Predictions of a model fitted to DFT for possibly hypothetical materials:

formula & space group & theory & remark & result \\
\hline
cubic Nb3TiC3 & I-43m, #217 & ML-r²SCAN & - & bulk modulus 242 GPa \\
Al8Zn8In7GaSi8As32 & I-4 & ML-HSE06 & - & predicted band gap 1.71 eV \\
orthorhombic TiNiTa & Cmcm, #63 & ML-r²SCAN & - & bulk modulus 190 GPa \\
amorphous Hf57Zn43 oxynitride with 5% N & - & ML-r2SCAN with HSE06's shift & a learned potential made the glass; this method failed a lab check & predicted Tauc gap 4.22 eV \\